Surrogate-model predictions

monoclinic HfO2 [P21/c], N_O-Te_O pair; surrogate HSE06 (remark: shallow levels aren't counted); ε(+7/+5) referenced to the valence band edge 0.81 eV
HfZrO4 [Pc], nearest-neighbor pair of a Zr vacancy and a Re_Zr substitution, an ordered alloy; estimated HSE06 (remark: shallow levels aren't counted); thermodynamic charge transition level (-1/-2) from the valence band 3.27 eV
4H-SiC [P63mc], O on C's site next to interstitial Cu; ML-estimated HSE06 (remark: shallow levels aren't counted); 0/-1 level relative to the VBM 3.03 eV
α-quartz SiO2, interstitial Cr atom directly beside one C atom in place of a host O atom; ML-HSE06 (remark: shallow levels aren't counted); ε(+2/+1) above the valence band maximum 1.62 eV